Surrogate-model predictions

We ran ML-DFT-HSE06 on an interstitial Ni atom paired with a vacant C site in zinc-blende carborundum (remark: shallow levels aren't counted) and found that its (2+/1+) thermodynamic transition level below the conduction band edge is 1 eV.
We ran surrogate DFT-HSE06 on an interstitial Ni atom paired with Y on the Si site in hafnon (hafnium(IV) silicate) and found that its E_bind for neutral defects (positive = bound) is 3.35 eV.